All values below are estimates from a machine-learned model of what the named method would give, not calculations or measurements. Some random noise has been added.

Within the estimated r2SCAN approximation, the relaxed work of separation for the Pt(111)/fluorite-type PbF2(111) stack with an amount of O equivalent to 0.22 ML between the layers (remark: not checked against measurements) takes the value 0.2 J/m².
Evaluating the relaxed separation work (lower of the values for leaving the impurity on the film or on the substrate) for Rh(001) in contact with spinel-type MgGa2O4(001) across an interface containing B at an areal density of 5.8 nm^-2 (remark: this method failed a lab check: a work of adhesion's change between two substrates) with estimated r2SCAN+rVV10 gives 1.4 J/m2.
Next is one Cr atom in an interstitial position at an interface site in the Tl (hcp)/SiGe(110) stack (remark: an idealized interface), where estimated r2SCAN puts the interfacial segregation energy at -0.8 eV.
Here the separation energy per unit area (after relaxation, impurity kept on the side that minimizes the energy) for an interface holding 2.7 atoms/nm² of Cl between Pb(111) and rock salt-type MgO(110) (remark: this method failed a lab check: a work of adhesion's change between two substrates) is given by estimated r2SCAN+rVV10 as 1.1 J/m2.
With the estimated HSE06 functional, the pair binding strength (energy by which the neutral pair lies below its separate neutral constituents) for B occupying one Si site and one Fe atom in an interstitial position side by side in SiGe works out to about 1.5 eV.
